Properties predicted by machine learning for materials that may not exist:

* Os (0001) on top of NaTaO<sub>3</sub> (001): ML-r²SCAN+rVV10 with HSE06 band edges electron Schottky barrier 0.59 eV
* Ir (001) on top of GaN (10−10): ML-r²SCAN+rVV10 with HSE06 band edges electron Schottky barrier 1.65 eV
* Ru(0001) on LaGaO3(100) (orthorhombic perovskite structure): ML-r²SCAN+rVV10 with HSE06 band edges electron Schottky barrier 2.13 eV
* Os (0001) on top of YVO<sub>4</sub> (100): ML-r²SCAN+rVV10 with HSE06 band edges electron Schottky barrier 0.59 eV
* Al (001) on top of SrMoO<sub>4</sub> (001): ML-r²SCAN+rVV10 with HSE06 band edges electron Schottky barrier 0.57 eV
* AgMg(110) on YF3(010) (β-YF3 structure): ML-r²SCAN+rVV10 with HSE06 band edges electron Schottky barrier 2.83 eV
* Pd (111) on top of ZnF<sub>2</sub> (110): ML-r²SCAN+rVV10 with HSE06 band edges electron Schottky barrier 1.90 eV
* Ru(0001) on LiYF4(101) (scheelite structure): ML-r²SCAN+rVV10 with HSE06 band edges electron Schottky barrier 4.27 eV